Values estimated by a neural network for real and hypothetical materials (not simulated directly):

[ML-r2SCAN+D3] Ge57Te31S12 glass (remark: a learned potential made the glass): predicted gap without tail states = 1.10 eV
[ML-r²SCAN] tetragonal FrLiB2H4Br4 (P4_2/nmc) (remark: without LO-TO splitting): top optical phonon = 2232 cm-1
[ML-r²SCAN] tetragonal Sc3Si2Te3 (I4/mmm): predicted band gap = 0.00 eV
[ML-DD-RSH-CAM with spin-orbit coupling] orthorhombic SrZrTe3 (Pnma): predicted band gap = 0.43 eV
[ML-PBEsol + spin-orbit coupling] hexagonal ScPdAl (P-62m): phonon-limited resistivity at 300 K = 44.5 μΩ cm
[ML-r2SCAN+rVV10 with HSE06 band edges] monoclinic BiZn3S4 (Cc), nitrogen substituting for sulfur (NS), in the growth that favours it most (remark: further charges may be stable): formation energy with Fermi level in mid gap = 2.17 eV
[ML-r2SCAN+rVV10] Zn54Se27Te15Ag4 glass (remark: a learned potential made the glass): Young's modulus = 46.0 GPa
[ML-r²SCAN] monoclinic Sn5S4 (C2/m), neutral vacant tin site (VSn), Sn-rich: defect formation energy = 0.18 eV
[ML-r2SCAN+rVV10] tetragonal Hg4TeSeS2 (I-42m): predicted band gap = 0.00 eV
[ML-r2SCAN+rVV10] Si65Y13C12N10 glass (mass density 2.537 g cm⁻³) (remark: a learned potential made the glass): formation energy = -0.22 eV/atom
[ML-HSE] As69Te12H11Ga8 glass (remark: a learned potential made the glass): predicted gap without tail states = 1.65 eV
[ML-r²SCAN] amorphous B62H16Te15N7 at 2.025 g/cm³ (remark: a learned potential made the glass): static dielectric constant = 12.0
[ML-r²SCAN] HfO2 covered by Tc (remark: a learned potential made the glass): unrelaxed work of separation = 2.63 J/m²
[ML-HSE] triclinic Li2C2O4·6H2O (P-1): predicted band gap = 5.72 eV
[ML-r2SCAN with HSE06's shift] Ta2O5-SiO2-MgO glass (25 mol% SiO2 and 8.3 mol% MgO, balance Ta2O5) (remark: a learned potential made the glass; this method failed a lab check): predicted Tauc gap = 4.77 eV
[ML-r²SCAN] orthorhombic SrTm2S4 (Pnma), at 300 K: isotopically pure lattice thermal conductivity = 2.94 W/(m K)
[ML-r2SCAN+rVV10 with HSE06 band edges] NiS(11-20) on a CdTe(110) substrate (remark: this method failed a lab check): electron barrier = 0.60 eV
[ML-r²SCAN] tetragonal SrAg2O4 (I4_1/a): mean electron mass = 3.0 m_e
[ML-r²SCAN] Ta2O5-doped SiO2 glass (13.6 mol% Ta2O5) (remark: a learned potential made the glass): formation energy = -2.93 eV/atom
[ML-PBE0] monoclinic Dy2SnTiO6 (P2_1/c): electronic permittivity = 5.09
[ML-r²SCAN] cubic LiGaSi3Ge2 (F-43m), temperature: 300: mean lattice thermal conductivity with one isotope of each element at 300 K by the Boltzmann equation in r2SCAN = 15.2 W/(m K)
[ML-r2SCAN+rVV10 with HSE06 band edges] Pd(100) on a Si3Ge(110) [diamond structure (100)] substrate (remark: this method failed a lab check): electron barrier = 0.53 eV
[ML-r2SCAN with hybrid band edges] 1L-WSe2 channel with an Al0.7Si0.3O1.2N0.3 dielectric (remark: a learned potential made the glass; this method failed a lab check): electron barrier = 1.40 eV
[ML-r²SCAN] Ca2InRh3O8 (R3m) (remark: without LO-TO splitting): top optical phonon = 611 cm-1